These notes report only estimates from a machine-learned model of what the named methods would give, not calculations or measurements. Some random noise has been added.

In this work, the segregation energy (energy change on moving the dopant from inside the semiconductor to its most stable interface site) for a single As atom replacing Si where Fe3Si meets Si(111) (remark: an idealized interface) at the ML-estimated r2SCAN level is -0.4 eV.
For HfGe (FeB type) on Si(111) with Ge substituting for Si at the interface (remark: an idealized interface), the segregation energy (best interface site versus semiconductor bulk, negative values favour pile-up) at the ML-estimated r2SCAN level of theory is 0.0 eV.
For the In_Ge substitutional defect sitting between the TiSi (FeB type) film and the Ge(110) surface (remark: an idealized interface), we find the ML-estimated r2SCAN segregation energy (negative when the best interface site is more stable than a site inside the semiconductor) to be -1.1 eV.
ML-estimated r2SCAN puts the best-site segregation energy (interface minus semiconductor interior) for As occupying one Ge site at the plane of contact between Os and Ge(110) (remark: an idealized interface) at -0.9 eV.
[ML-estimated r2SCAN] The segregation energy per atom (most stable interface position minus a position inside the semiconductor) for an extra Cl atom between lattice sites at the interface of Ge(111) with an overlayer of ZrSi (remark: an idealized interface) is about -3.3 eV.
The ML-estimated r2SCAN prediction for the interface segregation energy (referenced to the dopant inside the semiconductor, negative if the best interface site attracts it) of the Na interstitial at the interface of Si(111) with an overlayer of Os (remark: an idealized interface) is about -0.7 eV.
For reference, the ML-estimated r2SCAN interfacial dopant segregation energy for a single Fe interstitial at the buried interface of Nb2Se-covered Si(001) (remark: an idealized interface) is about -1.38 eV.
The table lists the ML-estimated r2SCAN bulk-to-interface transfer energy (dopant energy at the best interface site minus that in the semiconductor) for Zn on the Si sublattice at the interface of Cr (bcc) on Si(111) (remark: an idealized interface) as -1.5 eV.
The interfacial segregation energy (energy at the preferred interface site, taking the semiconductor interior as zero) for the TiGa3 (relaxed from COD 1533859)/Si(001) interface with Al substituting for Si (remark: an idealized interface), according to ML-estimated r2SCAN, is -0.96 eV.
Estimated segregation energy per dopant atom for one Cr atom in an interstitial position at the interface between amorphous Y0.9Hf0.1O1.55 and SiGe3(001) (remark: an idealized interface; a learned potential made the glass) (ML-estimated r2SCAN): -1.5 eV.
For one Au atom in an interstitial position where SrSi meets SiGe(110) (remark: an idealized interface), the ML-estimated r2SCAN segregation energy (minimum dopant energy over interface sites minus its energy within the semiconductor) is -3.3 eV.
Note on the S_i defect at the Si(110) face beneath a layer of WGe2 (remark: an idealized interface): interface segregation energy with ML-estimated r2SCAN is -2.06 eV.
For the segregation energy per atom (most stable interface position minus a position inside the semiconductor) of a single Sc interstitial at the VSi2/Ge(111) interface (remark: an idealized interface), ML-estimated r2SCAN yields about -1.8 eV.
As for one Sn atom in place of a host Si atom at the Cr3Si/Si(001) interface (remark: an idealized interface), the interfacial dopant segregation energy with ML-estimated r2SCAN comes out at -0.5 eV.
For one Zn atom in place of a host Si atom at the interface between ReSi (relaxed from COD 4124670) and Si(111) (remark: an idealized interface), the dopant segregation energy (positive if the dopant prefers the semiconductor interior to every interface site) at the ML-estimated r2SCAN level of theory is -1.5 eV.
Question: For the Ag/Ge(111) heterointerface hosting H at an interstitial site (remark: an idealized interface), what is the segregation energy (energy change on moving the dopant from inside the semiconductor to its most stable interface site) in ML-estimated r2SCAN? Answer: -0.7 eV.
With exchange and correlation described by ML-estimated r2SCAN, the solute segregation energy (energy with the dopant at its preferred interface site less that with it in the semiconductor) for the Ru_i defect at the interface that SiGe(001) forms with W (bcc) (remark: an idealized interface) is -2.7 eV.
